A fitted model's guesses for real and hypothetical materials:

Bi2S6O21 [P-1], Pb on Bi's site
functional: ML-hybrid DFT (HSE06)
remark: further charges may be stable
ε(0/-) − E_v: 1.06 eV

RuO7N2 [Immm, #71], O vacancy (V_O)
functional: ML-DD-RSH-CAM
remark: further charges may be stable
ε(0/-) − E_v: 3.12 eV

dicalcium stannide [Pnma, #62], Mg-for-Ca substitution (Mg_Ca)
functional: ML-r2SCAN with HSE06 band edges
remark: further charges may be stable
ε(0/-) − E_v: 0.57 eV

Tm3B5O12 [Pmna, #53], N-for-O substitution (N_O)
functional: ML-hybrid DFT (HSE06)
remark: further charges may be stable; 4f levels left out
ε(0/-) − E_v: 2.08 eV

potassium fluorogermanate [P-3m1, #164], S-for-F substitution (S_F)
functional: ML-r2SCAN with HSE06 band edges
remark: further charges may be stable
ε(0/-) − E_v: 5.58 eV

ZnSe [F-43m], Li on Zn's site
functional: ML-r2SCAN with HSE06 band edges
remark: further charges may be stable
ε(0/-) − E_v: 0.13 eV

ordered Mg0.5Zn0.5Se [P-4m2, #115], Li-for-Mg substitution (Li_Mg)
functional: ML-r2SCAN+rVV10 with HSE06 band edges
remark: further charges may be stable
ε(0/-) − E_v: 0.63 eV

CdCu2GeTe2S2 [C2, #5], N-for-Te substitution (N_Te)
functional: ML-DD-RSH-CAM
remark: further charges may be stable
ε(0/-) − E_v: 0.18 eV

Li2N2Zr [Immm, #71], N self-interstitial (N_i)
functional: ML-r2SCAN with HSE06 band edges
remark: further charges may be stable
ε(0/-) − E_v: 1.30 eV

MgCu2GeTe4 [I-42m, #121], Al-for-Ge substitution (Al_Ge)
functional: ML-r2SCAN+rVV10 with HSE06 band edges
remark: further charges may be stable
ε(0/-) − E_v: 0.03 eV

CdGeAs2 [I-42d], Ga on Ge's site
functional: ML-r2SCAN+rVV10 with HSE06 band edges
remark: further charges may be stable
ε(0/-) − E_v: 0.00 eV

Lu2O2Te [I4/mmm], Lu vacancy
functional: ML-r2SCAN with HSE06 band edges
remark: further charges may be stable
ε(0/-) − E_v: 0.00 eV

KAg3TiTe4 [P-43m], Ti vacancy
functional: ML-r2SCAN with HSE06 band edges
remark: further charges may be stable
ε(0/-) − E_v: 0.61 eV

iron diselenide [Pnnm, #58], Rh-for-Se substitution (Rh_Se)
functional: ML-r2SCAN with HSE06 band edges
remark: further charges may be stable
ε(0/-) − E_v: 0.92 eV

germanium oxide [P3_121, #152], P-for-O substitution (P_O)
functional: ML-hybrid DFT (HSE06)
remark: further charges may be stable
ε(0/-) − E_v: 4.09 eV

Li2MgBr4 [Cmmm], Cu on Mg's site
functional: ML-hybrid DFT (HSE06)
remark: further charges may be stable
ε(0/-) − E_v: 2.46 eV

ZnSiCl6 [R-3, #148], Cl vacancy (V_Cl)
functional: ML-hybrid DFT (HSE06)
remark: further charges may be stable
ε(0/-) − E_v: 3.77 eV

SnAl4O7 [Pmn2_1, #31], As-for-O substitution (As_O)
functional: ML-hybrid DFT (HSE06)
remark: further charges may be stable
ε(0/-) − E_v: 2.52 eV

Ac2Si2O7 [P2_1/c, #14], Au-for-Si substitution (Au_Si)
functional: ML-r2SCAN with HSE06 band edges
remark: further charges may be stable
ε(0/-) − E_v: 2.37 eV

ordered GeTe0.5Se0.5 [R3m, #160], F-for-Te substitution (F_Te)
functional: ML-hybrid DFT (HSE06)
remark: further charges may be stable
ε(0/-) − E_v: 0.00 eV

SnTl2Li2Te4 [P4_2/mcm, #132], Ho-for-Li substitution (Ho_Li)
functional: ML-DD-RSH-CAM
remark: further charges may be stable; 4f levels left out
ε(0/-) − E_v: 1.24 eV

Mg2CaAs2 [P-3m1, #164], Li-for-Ca substitution (Li_Ca)
functional: ML-hybrid DFT (HSE06)
remark: further charges may be stable
ε(0/-) − E_v: 0.00 eV

barium disilicate [C2/c, #15], Cr-for-Si substitution (Cr_Si)
functional: ML-hybrid DFT (HSE06)
remark: further charges may be stable
ε(0/-) − E_v: 4.28 eV

Mg2Ba3As2F4 [I4/mmm, #139], C-for-As substitution (C_As)
functional: ML-DD-RSH-CAM
remark: further charges may be stable
ε(0/-) − E_v: 1.66 eV